Estimates, from a fitted model

Columns: ML-estimated band gap [electronvolts]; ML-estimated indentation hardness [GPa]; ML-estimated mean atomic volume [Å³ per atom]; ML-estimated bulk modulus [gigapascals]; ML-estimated enthalpy of formation [eV atom⁻¹]
Co2Cu5Ge2S12Tl4 = 1.47 2.43 21 53 -0.44
Be4La5RbTe12 = 1.50 2.54 30 35.5 -1.28
Ga3Ti4Sc7O23 = 3.83 9.3 11.5 167 -3.36
GeZr0.26Ti0.74Se3 = 0.75 1.90 23 34.5 -0.88
Er0.14Tm1.86O3 (Ia-3) = 5.43 8.7 14.4 151 -3.92
Nb7CsGe2O22 = 3.43 8.2 13.6 121 -2.66
Gd4Se3N4 = 1.30 5.2 18.5 93 -1.63
V2Cd0.92Cu0.08O6 = 2.13 5.2 12.0 99 -2.17